Estimates from a network trained on simulations for known or invented materials (not simulated directly):

| Crystal | Functional | Remark | Work of separation [J m-2] |
|---|---|---|---|
| monoclinic HZO(001) [ferroelectric hafnia (100)]/rhombohedral KLaTe2(0001), coincidence cell 2 | ML-r²SCAN+rVV10 | this method failed a lab check | 0.2 |
| hexagonal aluminum nitride (11-20)/cubic cadmium telluride (111)B | ML-r²SCAN+rVV10 | this method failed a lab check | 0.9 |
| P4/nmm LaOBr(001) on Cmcm MgTi2O5(001) | ML-r²SCAN+rVV10 | this method failed a lab check | 0.3 |
| hexagonal hafnium(0001)/rhombohedral SrSn2As2(0001), coincidence cell 2 | ML-r²SCAN+rVV10 | this method failed a lab check | 1.7 |